At the ML-r2SCAN level, monoclinic BaGaO (P2_1/m) shows a D_calc of 5.40 g cm⁻³.
According to ML-r2SCAN, orthorhombic CoBiSb (Pmn2_1) has a D_calc of 10.1 g cm⁻³.
According to ML-r2SCAN+rVV10, monoclinic SrCaLa2O4 (P2/m) has a D_calc of 5.95 g cm⁻³.
At the ML-r2SCAN level, tetragonal Ca2MgGe2O7 (P-42_1m) shows a D_calc of 3.63 g cm⁻³.